Machine-learning estimates, not calculations

monoclinic HfO2, As_i migration, q = +5 by estimated HSE06 => migration barrier 2.83 eV
Ga2O3 (C2/m), Pd migration by the interstitial mechanism, β-phase, charge 0 by estimated r2SCAN => migration barrier 0.35 eV
zincblende BN, Au_i migration, q = +1 by ML-HSE06 => migration barrier 1.7 eV
4H-SiC, Ta_i migration, q = +2 by ML-predicted r2SCAN => migration barrier 2.14 eV
zincblende GaSb, diffusion of the Ca_Ga-V_Ga complex, q = -4 by surrogate HSE06 => migration barrier 2.18 eV
diamond-cubic C, Te_i migration, q = +2 by ML-predicted HSE06 => migration barrier 5.96 eV
corundum Al2O3, As_i migration, q = +3 by estimated HSE06 => migration barrier 2.92 eV
bulk 2H-WSe2, Sb_i migration, q = -1 by ML-predicted r2SCAN => migration barrier 1.12 eV
wurtzite GaN, B_i migration, q = -1 by estimated HSE06 => migration barrier 1.83 eV
CdTe (F-43m), Ru migration by the interstitial mechanism, zinc-blende, charge +3 by ML-predicted r2SCAN => migration barrier 0.98 eV
GaAs (F-43m), Ta migration by the interstitial mechanism, zinc-blende, charge +3 by estimated r2SCAN => migration barrier 1.69 eV
wurtzite ZnO, P_i migration, q = -1 by surrogate r2SCAN => migration barrier 1.14 eV
ordered zincblende SiGe, Pd_i migration, q = +1 by ML-r2SCAN => migration barrier 0.32 eV
diamond-cubic Ge, diffusion of the W_Ge-V_Ge complex, q = +3 by ML-predicted r2SCAN => migration barrier 1.56 eV
Y3Al5O12 (Ia-3d), C migration by the interstitial mechanism, garnet, charge +2 by surrogate r2SCAN => migration barrier 1.41 eV
ordered zincblende GaInAs2, Mo_i migration, q = +3 by ML-r2SCAN => migration barrier 1.23 eV
fcc Au, diffusion of the Mo_Au-V_Au complex by surrogate r2SCAN => migration barrier 1.09 eV
BAs (F-43m), Cu migration by the vacancy mechanism, zinc-blende, on B's site, paired with a vacancy of B, charge -2 by ML-predicted HSE06 => migration barrier 3.32 eV
diamond-cubic Si, Al_i migration, q = 0 by ML-HSE06 => migration barrier 1.41 eV
fluorite-type CaF2, In_i migration, q = +3 by estimated HSE06 => migration barrier 2.03 eV
HfSiO4 (I41/amd), Br migration by the interstitial mechanism, zircon-type, charge +3 by ML-predicted r2SCAN => migration barrier 1.23 eV
rhombohedral YOF, Ti_i migration, q = +4 by ML-estimated r2SCAN => migration barrier 1.96 eV
α-quartz SiO2, diffusion of the Te_O-V_O complex, q = +2 by surrogate r2SCAN => migration barrier 4.08 eV
wurtzite AlN, Ta_i migration, q = +3 by surrogate r2SCAN => migration barrier 1.77 eV
YF3 (Pnma), Ga migration by the interstitial mechanism, orthorhombic, charge +3 by ML-predicted r2SCAN => migration barrier 1.58 eV
monoclinic ZrO2, W_i migration, q = +4 by ML-estimated r2SCAN => migration barrier 2.51 eV
bixbyite In2O3, diffusion of the Ni_In-V_In complex, q = -2 by ML-predicted r2SCAN => migration barrier 2.17 eV
bixbyite Sc2O3, diffusion of the Sr_Sc-V_Sc complex, q = -4 by ML-HSE06 => migration barrier 2.68 eV
anatase TiO2, F_i migration, q = -1 by ML-predicted r2SCAN => migration barrier 0.53 eV
tetragonal TiSrO3, Si_i migration, q = +2 by ML-HSE06 => migration barrier 1.27 eV
LiTaO3 (R3c), Au migration by the interstitial mechanism, rhombohedral, charge +1 by ML-predicted r2SCAN => migration barrier 1.31 eV
GeO2 (P3121), W migration by the interstitial mechanism, α-quartz, charge +6 by estimated HSE06 => migration barrier 1.73 eV